Estimated by a model fitted to DFT

ML-HSE06 predicts that the first-neighbour pair formed by one Cd atom in place of a host Hf atom and the Cr interstitial in monoclinic HfO2 (P21/c) (remark: shallow levels aren't counted) has a transition level below conduction band (+3/+2) of 5.57 eV.
ML-HSE06 gives the Be_C substitutional defect and Ga on the Si sublattice on neighbouring sites in 4H-SiC (remark: shallow levels aren't counted) a CBM-referenced depth of ε(-1/-2) of 1.37 eV.
ML-HSE06 gives a Cu_i interstitial beside a vacant Si site in α-quartz SiO2 (P3221) (remark: shallow levels aren't counted) a 0/-1 level below the conduction band minimum of 4.34 eV.
ML-estimated HSE06 predicts that Ca on Hf's site next to Si on Hf's site in HfZrO4 (Pc) (an ordered alloy) (remark: shallow levels aren't counted) has a transition level below conduction band (0/-2) of 4.08 eV.
estimated HSE06 gives the Mo_Zr-H_i complex in monoclinic ZrO2 (remark: shallow levels aren't counted) a depth of the -1/-2 level below the CBM of 0.47 eV.
ML-estimated HSE06 gives the Fe_i-Ni_i pair in diamond cubic Si (remark: shallow levels aren't counted) a +1/0 level below the conduction band minimum of 0.4 eV.
surrogate HSE06 predicts that B on Si's site next to Cu on Ge's site in zinc-blende SiGe (F-43m) (an ordered alloy) (remark: shallow levels aren't counted) has a transition level below conduction band (-2/-3) of 0.02 eV.
ML-HSE06 predicts that a complex of substitutional Mo on the In sublattice and a Cr interstitial in zinc-blende InP (remark: shallow levels aren't counted) has a ε(+2/+1) measured down from the conduction band edge of 0.79 eV.